ML-optB86b-vdW gives CeTiS4 in P2/m a net magnetic moment μ of 0.000 μ_B/atom.

ML-r2SCAN meta-GGA predicts that tetragonal Ir2 Mg1 Zr1 in P4/mmm has an energy of the lowest-lying plasmon of 14.6 eV.

ML-r2SCAN meta-GGA gives CaMgO2 in Pna21 a refr. index of 1.74.

ML-r2SCAN meta-GGA predicts that hexagonal Fe3 Sb1 Sc2 in P6<sub>3</sub>/mmc has a single-crystal elastic constant C11 of 197 GPa.